Estimated by a model fitted to DFT

[estimated r²SCAN+rVV10] tetragonal NbAs (001)/hexagonal ZrB2 (10-11) interface: work of separation = 4.1 J/m^2
[estimated r²SCAN+rVV10] tetragonal BaSrTi2O6 (110) [perovskite (100)]/cubic KTaO3 (100) interface: work of separation = 1.2 J/m^2